compound, space group, functional, C_abs/V of a small sphere in water (700–1350 nm) [μm²/μm³]
Sc3AgLa2, P-4m2, ML-DFT (r2SCAN), 5.22
HfMoN, P4/nmm, ML-DFT (r2SCAN), 7.78